Machine-learning estimates, not calculations

Q: What does ML-predicted r2SCAN+rVV10 give for the MnPS₃ (001) (C2/m)/6H SiC (0001)B interface?
A: The work of separation (WoS) is 0.84 J m-2.

Q: What does ML-predicted r2SCAN+rVV10 give for Fd-3m LaNi2(111) on Fd-3m LuRh2(111)?
A: The work of separation (WoS) is 3.8 J m-2.

Task: estimate the ML-predicted r2SCAN+rVV10 result for the Nb₃Ge (111) (Pm3̄n)/SnS₂ (0001) (P3̄m1) interface (remark: this method failed a lab check: work of separation).
Answer: work of separation (WoS) 3.46 J m-2

Q: What does ML-predicted r2SCAN+rVV10 give for the Pa (101) (I4/mmm)/Li (111) (Im3̄m) interface?
A: The work of separation (WoS) is 2.18 J m-2.

Q: What does ML-predicted r2SCAN+rVV10 give for Fm-3m Ni(100) on P-3m1 PtS2(0001) (remark: this method failed a lab check: work of separation)?
A: The work of separation (WoS) is 2.32 J m-2.

Q: What does ML-predicted r2SCAN+rVV10 give for the ZnSe₂ (100) (Pa3̄)/BaF₂ (110) (Fm3̄m) interface?
A: The work of separation (WoS) is 0.29 J m-2.

Q: What does ML-predicted r2SCAN+rVV10 give for P-6m2 TaN(10-10) on F-43m InSb(100) (remark: this method failed a lab check: work of separation)?
A: The work of separation (WoS) is 0.64 J m-2.

Task: estimate the ML-predicted r2SCAN+rVV10 result for the Pb (111)/antifluorite-type Li₂O (111) interface (remark: this method failed a lab check: a work of adhesion's change between two substrates).
Answer: interfacial cleavage energy 0.35 J m-2

Task: estimate the ML-predicted r2SCAN+rVV10 result for the FeNi₃ (111) (Pm3̄m)/ScPd₃ (111) (Pm3̄m) interface.
Answer: work of separation (WoS) 3.62 J m-2

Q: What does ML-predicted r2SCAN+rVV10 give for P42/nmc Nb4O5(101) on P63/mmc Ti2AlC(0001)?
A: The work of separation (WoS) is 3.37 J m-2.

Q: What does ML-predicted r2SCAN+rVV10 give for the NbB₂ (101̄1) (P6/mmm)/CoSi (111) (P2₁3) interface?
A: The work of separation (WoS) is 3.62 J m-2.

Task: estimate the ML-predicted r2SCAN+rVV10 result for the Fe (111) (Im3̄m)/Ti₆O (101̄0) (P3̄1c) interface.
Answer: work of separation (WoS) 5.08 J m-2

Q: What does ML-predicted r2SCAN+rVV10 give for the PtTe₂ (0001) (P3̄m1)/SnF₄ (001) (I4/mmm) interface (remark: this method failed a lab check: work of separation)?
A: The work of separation (WoS) is 0.24 J m-2.

Q: What does ML-predicted r2SCAN+rVV10 give for the MgPd (100) (Pm3̄m)/CaTe (100) (Fm3̄m) interface (remark: this method failed a lab check: work of separation)?
A: The work of separation (WoS) is 1.53 J m-2.

Task: estimate the ML-predicted r2SCAN+rVV10 result for the AlP (100) (F4̄3m)/CuAlO₂ (101̄0) (P6₃/mmc) interface.
Answer: work of separation (WoS) 1.18 J m-2

Task: estimate the ML-predicted r2SCAN+rVV10 result for Fm-3m NbC(100) on C2/m TaAs2(20-1).
Answer: work of separation (WoS) 1.41 J m-2

Q: What does ML-predicted r2SCAN+rVV10 give for the HfN (100) (Fm3̄m)/Te (101̄0) (P3₁21) interface (remark: this method failed a lab check: work of separation)?
A: The work of separation (WoS) is 1.64 J m-2.

Task: estimate the ML-predicted r2SCAN+rVV10 result for the PtS (101) (P4₂/mmc)/ZrS₃ (001) (P2₁/m) interface.
Answer: work of separation (WoS) 0.41 J m-2

Task: estimate the ML-predicted r2SCAN+rVV10 result for the Ta (110) (Im3̄m)/YVO₄ (110) (I4₁/amd) interface (remark: this method failed a lab check: work of separation).
Answer: work of separation (WoS) 2.2 J m-2

Task: estimate the ML-predicted r2SCAN+rVV10 result for Sc(0001) on TaN-ended TaN(10−11) (tungsten carbide structure) (remark: this method has passed no lab check, and failed one on pairs that react).
Answer: interfacial cleavage energy 4.17 J m-2

Task: estimate the ML-predicted r2SCAN+rVV10 result for Sc(0001) on SiC(11−20) (4H structure) (remark: this method failed its lab check).
Answer: interfacial cleavage energy 4.16 J m-2

Task: estimate the ML-predicted r2SCAN+rVV10 result for the Mo₃Ge (100) (Pm3̄n)/ThN (100) (Fm3̄m) interface.
Answer: work of separation (WoS) 3.07 J m-2

Task: estimate the ML-predicted r2SCAN+rVV10 result for the RuTe₂ (111) (Pa3̄)/InSb (111)A (F4̄3m) interface.
Answer: work of separation (WoS) 1.51 J m-2

Task: estimate the ML-predicted r2SCAN+rVV10 result for Fm-3m Ac(111) on Pmmn CrSBr(001) (remark: this method failed a lab check: work of separation).
Answer: work of separation (WoS) 0.58 J m-2

Q: What does ML-predicted r2SCAN+rVV10 give for the ScPtSb (110) (F4̄3m)/SrTiO₃ (110) (Pm3̄m) interface?
A: The work of separation (WoS) is 1.22 J m-2.

Task: estimate the ML-predicted r2SCAN+rVV10 result for the V₂AlC (101̄0) (P6₃/mmc)/CdTe (110) (F4̄3m) interface (remark: this method failed a lab check: work of separation).
Answer: work of separation (WoS) 0.68 J m-2

Q: What does ML-predicted r2SCAN+rVV10 give for the YGa₂ (112̄0) (P6/mmm)/UO₃ (110) (Pm3̄m) interface (remark: this method failed a lab check: work of separation)?
A: The work of separation (WoS) is 1.93 J m-2.

Q: What does ML-predicted r2SCAN+rVV10 give for the LaH₂ (111) (Fm3̄m)/ZrH₂ (112) (I4/mmm) interface?
A: The work of separation (WoS) is 1.72 J m-2.

Task: estimate the ML-predicted r2SCAN+rVV10 result for the SiC₂N₄ (100) (Pn3̄m)/ZnWO₄ (010) (P2/c) interface.
Answer: work of separation (WoS) 0.82 J m-2

Task: estimate the ML-predicted r2SCAN+rVV10 result for the SrZnO₂ (101) (Pnma)/CdCl₂ (0001) (R3̄m) interface.
Answer: work of separation (WoS) 0.36 J m-2

Task: estimate the ML-predicted r2SCAN+rVV10 result for the Al₅C₃N (0001) (P6₃/mmc)/Sb₂Te₃ (0001) (R3̄m) interface.
Answer: work of separation (WoS) 0.37 J m-2

Task: estimate the ML-predicted r2SCAN+rVV10 result for the ZrC (100) (Fm3̄m)/LaS (100) (Fm3̄m) interface.
Answer: work of separation (WoS) 1.22 J m-2